Learned estimates of DFT results (not first-principles results).

Q: What does ML-DFT-HSE06 give for interstitial O in Hf3TiO8 (space group P1) (remark: further charges may be stable)?
A: The trap level E_t − E_v (+1/0) is 1.08 eV.

Q: What does ML-r2SCAN with HSE06 band edges give for a Fe substitutional on Mg in MgCd3O4 (space group P-43m) (remark: further charges may be stable)?
A: The trap level E_t − E_v (+1/0) is 1.97 eV.

Task: estimate the ML-r2SCAN with HSE06 band edges result for a Zr substitutional on In in indium phosphate (space group Cmcm) (remark: further charges may be stable).
Answer: trap level E_t − E_v (+1/0) 3.80 eV

Q: What does ML-r2SCAN with HSE06 band edges give for interstitial O in MgMo2O7 (space group P21) (remark: further charges may be stable)?
A: The trap level E_t − E_v (+1/0) is 1.66 eV.

Task: estimate the ML-DFT-HSE06 result for Tm on Zn's site in ZnGa(CN2)N (space group Pmn21) (remark: further charges may be stable; 4f levels left out).
Answer: trap level E_t − E_v (+1/0) 3.30 eV

Task: estimate the ML-r2SCAN with HSE06 band edges result for Ir on Zn's site in Zn2TiO4 (space group P4322) (remark: further charges may be stable).
Answer: trap level E_t − E_v (+1/0) 2.69 eV

Task: estimate the ML-r2SCAN with HSE06 band edges result for F on O's site in BeWO4·H2O (space group P-1) (remark: further charges may be stable).
Answer: trap level E_t − E_v (+1/0) 4.26 eV

Q: What does ML-r2SCAN with HSE06 band edges give for a Sb substitutional on Si in Ti2Pt2SnSi (space group Pm) (remark: further charges may be stable)?
A: The trap level E_t − E_v (+1/0) is 1.34 eV.

Task: estimate the ML-r2SCAN+rVV10 with HSE06 band edges result for interstitial W in tungsten diselenide (space group R3m) (remark: further charges may be stable).
Answer: trap level E_t − E_v (+1/0) 1.03 eV

Task: estimate the ML-DFT-HSE06 result for interstitial S in NaErS2 (space group R-3m) (remark: further charges may be stable; 4f levels left out).
Answer: trap level E_t − E_v (+1/0) 0.46 eV

Q: What does ML-r2SCAN+rVV10 with HSE06 band edges give for an Al substitutional on Mg in magnesium telluride (space group P63/mmc) (remark: further charges may be stable)?
A: The trap level E_t − E_v (+1/0) is 1.34 eV.

Task: estimate the ML-DD-RSH-CAM result for Ca on Sr's site in Sr5Ge2N6 (space group C2/c) (remark: further charges may be stable).
Answer: trap level E_t − E_v (+1/0) 0.39 eV

Task: estimate the ML-DFT-HSE06 result for a Se-site vacancy in GdNbSe4 (space group I41/a) (remark: further charges may be stable).
Answer: trap level E_t − E_v (+1/0) 1.06 eV

Task: estimate the ML-DFT-HSE06 result for a La substitutional on Ba in Ba2CdTe3 (space group P-3m1) (remark: further charges may be stable).
Answer: trap level E_t − E_v (+1/0) 1.87 eV

Q: What does ML-r2SCAN+rVV10 with HSE06 band edges give for a Ge substitutional on P in indium phosphide (space group P63mc) (remark: further charges may be stable)?
A: The trap level E_t − E_v (+1/0) is 0.01 eV.

Q: What does ML-DFT-HSE06 give for a Eu substitutional on Cu in Cu2YBSe4 (space group I-4) (remark: further charges may be stable)?
A: The trap level E_t − E_v (+1/0) is 2.15 eV.

Q: What does ML-r2SCAN with HSE06 band edges give for a N-site vacancy in Pb4P6N12S (space group I-43m) (remark: further charges may be stable)?
A: The trap level E_t − E_v (+1/0) is 2.24 eV.

Task: estimate the ML-r2SCAN with HSE06 band edges result for interstitial O in magnesium aluminate (space group Cm) (remark: further charges may be stable).
Answer: trap level E_t − E_v (+1/0) 1.07 eV

Task: estimate the ML-DD-RSH-CAM result for an O-site vacancy in RbSc3O5 (space group C2/m) (remark: further charges may be stable).
Answer: trap level E_t − E_v (+1/0) 5.26 eV

Task: estimate the ML-DFT-HSE06 result for an O substitutional on S in indium monosulfide (space group Pnnm) (remark: further charges may be stable).
Answer: trap level E_t − E_v (+1/0) 0.08 eV

Q: What does ML-DD-RSH-CAM give for a Cl-site vacancy in MoS2Cl2 (space group Pmc21) (remark: further charges may be stable)?
A: The trap level E_t − E_v (+1/0) is 1.37 eV.

Q: What does ML-r2SCAN+rVV10 with HSE06 band edges give for a N substitutional on As in Sr2MgAs2 (space group Cmc21) (remark: further charges may be stable)?
A: The trap level E_t − E_v (+1/0) is 0.01 eV.

Q: What does ML-DD-RSH-CAM give for a Ho substitutional on Ag in AgCuIn2S4 (space group I-42m) (remark: further charges may be stable; 4f levels left out)?
A: The trap level E_t − E_v (+1/0) is 1.44 eV.

Task: estimate the ML-DD-RSH-CAM result for a vanadium substitutional on Zn in kesterite-type CZTS (remark: further charges may be stable).
Answer: trap level E_t − E_v (+1/0) 1.17 eV